Machine-learning estimates, not calculations

Task: estimate the ML-predicted r²SCAN+rVV10 result for HfC(100) on a NaCl(110) substrate (remark: this method failed a lab check: work of separation).
Answer: ideal work of separation (W_sep) 0.54 J m-2

Task: estimate the ML-predicted r²SCAN+rVV10 result for TiAl3(001) on an AlP(110) substrate (remark: this method failed a lab check: work of separation).
Answer: ideal work of separation (W_sep) 2.1 J m-2